Q: What does ML-r²SCAN+rVV10 give for Ta9Si12NiTe7 (C2/m)?
A: The bulk modulus is 72 GPa.

Q: What does ML-r²SCAN with HSE06 band edges give for V_Ag in sodium lutetium silver oxide Na3Lu5Ag2O10 (R-3m) (optimal growth conditions for forming the defect) (remark: further charges may be stable)?
A: The ΔHf (EF = E_VBM + Eg/2) is 0.37 eV.

Task: estimate the ML-HSE06 hybrid DFT result for Sr_Li in lithium gallium selenide LiGaSe2 (Pna2_1) (remark: further charges may be stable).
Answer: (+1/0) defect level above the top of the valence band 3.03 eV

Task: estimate the ML-r²SCAN+rVV10 result for Tl2BrF3 (C2/m).
Answer: bulk modulus 28.5 GPa

Task: estimate the ML-r2SCAN meta-GGA result for the barium gold gallium germanide Ba2Au3Ga4Ge (P-4m2).
Answer: free-carrier plasma frequency 4.16 eV

Q: What does ML-r²SCAN+rVV10 give for H23C22N5O10 (P-1)?
A: The me* is 11.4 m0.

Q: What does ML-RPBE give for the (010) surface of Zr4Ge3Si (Pmm2)?
A: The H adsorption energy (RPBE) is -0.27 eV.

Task: estimate the ML-r2SCAN meta-GGA result for Y3Rh7Cu2 intermetallic (R-3m).
Answer: bulk modulus 169 GPa

Task: estimate the ML-HSE06 + spin-orbit coupling result for AlAs1−xSbx (x = 0.625)/InxGa1−xP (x = 0.9375), coherently strained to (001)-oriented Ge (remark: this method failed a lab check).
Answer: band offset VBM(first layer) − VBM(second layer) 0.72 eV

Q: What does ML-r2SCAN meta-GGA give for Co45Fe29N26 glass (remark: a learned potential made the glass)?
A: The energy of formation from the elements is 0.10 eV atom⁻¹.

Task: estimate the ML-r²SCAN+rVV10 with HSE06 band edges result for P4/nmm BiOCl(001) on Pn-3m Ag2O(110).
Answer: band offset VBM(film) − VBM(substrate) -3.03 eV

Q: What does ML-r²SCAN with HSE06 band edges give for the AlSb(110)–Re interface (remark: this method failed a lab check)?
A: The ΦBn is 0.76 eV.